Short answer: ML-estimated bulk modulus of Zn0.54Cd0.46Al2Se4 is 49.7 GPa.
Short answer: ML-estimated bulk modulus of HfTiNbSe is 160 GPa.
Sr₃As₁.₃₇B₀.₆₃O₂.₇₆, ML-estimated bulk modulus B: 38.7 gigapascals (RT)
Ce₃Si₀.₉Ge₀.₁C₂ sample notes — ML-estimated compression modulus should be 69 GPa.
Reminder to self: ML-estimated incompressibility of Rh0.45Co0.55O2 = 112 GPa.
fwiw the ML-estimated incompressibility of CdHgSb is 42 GPa
For comparison, CAs₆ has an ML-estimated incompressibility of 42.9 gigapascals.
Sr₁.₉₆Ca₀.₀₄Si₅N₈ displays an ML-estimated modulus of compression of 157 GPa.